Estimated by a model fitted to DFT

Crystal & Space group & Case & Theory & Remark & Result \\
\hline
wurtzite AlN & - & Cd replacing an Al atom paired with a Mn atom occupying an Al site & surrogate HSE06 & shallow levels aren't counted & ε(+1/0) referenced to the valence band edge 1.11 eV \\
GeO2 & - & Mn on interstitial sites in the +1 charge state, rutile & ML-estimated HSE06 & - & kinetic barrier to long-range diffusion 0.53 eV \\
HfZrO4 & Pc & complex of interstitial Co and Mn at a site normally held by Zr at nearest-neighbour separation, an ordered alloy & ML-predicted HSE06 & - & defect-pair binding energy for Mn_Zr(+1) + Co_i(+4) → Mn_Zr–Co_i(+5) -0.12 eV \\
α-quartz SiO2 & - & As_O-Na_i complex & estimated HSE06 & - & energy released by the reaction As_O(+2) + Na_i(+1) → As_O–Na_i(+3) -1 eV \\
Si & - & interstitially diffusing Sc in the +3 charge state, diamond-cubic & surrogate r2SCAN & - & rate-limiting migration barrier 1.44 eV \\
MgO & - & O-site As with an adjacent O vacancy [+1], rock-salt & estimated HSE06 & - & energy barrier for diffusion (excluding formation) 2.96 eV \\
Y3Al5O12 & - & interstitially diffusing Re in the +3 charge state, garnet & surrogate r2SCAN & - & migration barrier 1.38 eV \\
zinc-blende ZnSe & F-43m & one C atom in place of a host Se atom with the Ta-on-Zn substitution as its nearest neighbour & ML-HSE06 & - & binding energy of the +1 complex 0.52 eV \\